amorphous InGeTe (atomic ratio In:Ge:Te = 19:29:52) by ML-r2SCAN with HSE06's shift (remark: a learned potential made the glass; this method failed a lab check) → estimated Tauc band gap 0.45 eV
amorphous Hf17.1Si12.4Al10.4O31.3N28.9 by ML-r2SCAN with HSE06's shift (remark: a learned potential made the glass; this method failed a lab check) → estimated Tauc band gap 3.89 eV
amorphous In71Mg15B9W5 oxide by ML-r2SCAN with HSE06's shift (remark: a learned potential made the glass; this method failed a lab check) → estimated Tauc band gap 2.82 eV
amorphous Ba84Zr10N6 oxide by ML-r2SCAN with HSE06's shift (remark: a learned potential made the glass; this method failed a lab check) → estimated Tauc band gap 3.59 eV
amorphous Si44Zr31Ti25 oxide by ML-r2SCAN with HSE06's shift (remark: a learned potential made the glass; this method failed a lab check) → estimated Tauc band gap 4.54 eV
amorphous Hf23.1Si8.2Al6O45.2N17.6 by ML-r2SCAN with HSE06's shift (remark: a learned potential made the glass; this method failed a lab check) → estimated Tauc band gap 4.09 eV
amorphous AgSbS (atomic ratio Ag:Sb:S = 53:9:38) by ML-r2SCAN with HSE06's shift (remark: a learned potential made the glass; this method failed a lab check) → estimated Tauc band gap 1.21 eV
amorphous Al51B49 oxynitride with 25% N by ML-r2SCAN with HSE06's shift (remark: a learned potential made the glass; this method failed a lab check) → estimated Tauc band gap 5.44 eV
amorphous Ba37Al33La30 oxide by ML-r2SCAN with HSE06's shift (remark: a learned potential made the glass; this method failed a lab check) → estimated Tauc band gap 4.92 eV
amorphous TiSbTeS (atomic ratio Ti:Sb:Te:S = 6:6:84:4) by ML-r2SCAN with HSE06's shift (remark: a learned potential made the glass; this method failed a lab check) → estimated Tauc band gap 0.54 eV
amorphous Fe54W23Ge14Si9 oxide by ML-r2SCAN with HSE06's shift (remark: a learned potential made the glass; this method failed a lab check) → estimated Tauc band gap 4.13 eV
amorphous Al61Mo24Zr15 oxide by ML-r2SCAN with HSE06's shift (remark: a learned potential made the glass; this method failed a lab check) → estimated Tauc band gap 4.03 eV
amorphous GeTeSe (atomic ratio Ge:Te:Se = 13:56:31) by ML-r2SCAN with HSE06's shift (remark: a learned potential made the glass; this method failed a lab check) → estimated Tauc band gap 0.79 eV
amorphous Si19.5B7P5.7Ge1.3O66.4 by ML-r2SCAN with HSE06's shift (remark: a learned potential made the glass; this method failed a lab check) → estimated Tauc band gap 6.86 eV
amorphous GeAsS (atomic ratio Ge:As:S = 23:57:20) by ML-r2SCAN with HSE06's shift (remark: a learned potential made the glass; this method failed a lab check) → estimated Tauc band gap 0.85 eV
amorphous B48Si18Se34 by ML-r2SCAN with HSE06's shift (remark: a learned potential made the glass; this method failed a lab check) → estimated Tauc band gap 2.03 eV
amorphous Si17.8B12.9Ba7.2O62.1 by ML-r2SCAN with HSE06's shift (remark: a learned potential made the glass; this method failed a lab check) → estimated Tauc band gap 6.67 eV
amorphous silicon hafnium oxynitride (Si0.85Hf0.15O1.263N0.491) by ML-r2SCAN with HSE06's shift (remark: a learned potential made the glass; this method failed a lab check) → estimated Tauc band gap 4.68 eV
amorphous SiAsSe (atomic ratio Si:As:Se = 52:20:28) by ML-r2SCAN with HSE06's shift (remark: a learned potential made the glass; this method failed a lab check) → estimated Tauc band gap 1.58 eV
amorphous Ge58Sn16S26 by ML-r2SCAN with HSE06's shift (remark: a learned potential made the glass; this method failed a lab check) → estimated Tauc band gap 0.46 eV
amorphous Si15.5B11.6Ti4.2Ge3.9O64.7 by ML-r2SCAN with HSE06's shift (remark: a learned potential made the glass; this method failed a lab check) → estimated Tauc band gap 5.08 eV
amorphous Ti81Hf19 oxide by ML-r2SCAN with HSE06's shift (remark: a learned potential made the glass; this method failed a lab check) → estimated Tauc band gap 4.06 eV
amorphous Ti22.6Hf10.2Ta3.6O41.3N22.2 by ML-r2SCAN with HSE06's shift (remark: a learned potential made the glass; this method failed a lab check) → estimated Tauc band gap 3.15 eV
amorphous Si23.9Sr7.1Ge4.6O64.3 by ML-r2SCAN with HSE06's shift (remark: a learned potential made the glass; this method failed a lab check) → estimated Tauc band gap 5.88 eV
amorphous As34Ga24S42 by ML-r2SCAN with HSE06's shift (remark: a learned potential made the glass; this method failed a lab check) → estimated Tauc band gap 1.54 eV
amorphous Ta12.8Zr9.4Ti7.8Ge1.2O68.8 by ML-r2SCAN with HSE06's shift (remark: a learned potential made the glass; this method failed a lab check) → estimated Tauc band gap 4.41 eV
amorphous Ta21.7Zr5.9Ti2.1O70.3 by ML-r2SCAN with HSE06's shift (remark: a learned potential made the glass; this method failed a lab check) → estimated Tauc band gap 4.59 eV
amorphous Te17.3Ti8.5Ge4.4La3.7O66 by ML-r2SCAN with HSE06's shift (remark: a learned potential made the glass; this method failed a lab check) → estimated Tauc band gap 3.73 eV
amorphous Al31.4W3.8Ca3.1O61.7 by ML-r2SCAN with HSE06's shift (remark: a learned potential made the glass; this method failed a lab check) → estimated Tauc band gap 4.53 eV
amorphous Sn29.3Hf2.7Zn2O66 by ML-r2SCAN with HSE06's shift (remark: a learned potential made the glass; this method failed a lab check) → estimated Tauc band gap 2.40 eV
amorphous Al15.8Si14P5.3O64.9 by ML-r2SCAN with HSE06's shift (remark: a learned potential made the glass; this method failed a lab check) → estimated Tauc band gap 6.69 eV
amorphous MgSbSe (atomic ratio Mg:Sb:Se = 73:5:22) by ML-r2SCAN with HSE06's shift (remark: a learned potential made the glass; this method failed a lab check) → estimated Tauc band gap 2.00 eV